Approximate values from a learned model for known or invented materials (not first-principles results):

| Compound | Space group | Theory | Mean electron mass [m_e] |
|---|---|---|---|
| Rb4TeMo2SeO9 | P-1 | ML-r2SCAN+rVV10 | 8 |
| Zn7BeFe4(PO4)8 | P1 | ML-r2SCAN+U+rVV10 | 0.5 |
| Ti4NbAsO12 | P1 | ML-r2SCAN+U | 4 |
| CrICl | Cm | ML-r2SCAN+U+rVV10 | 2.3 |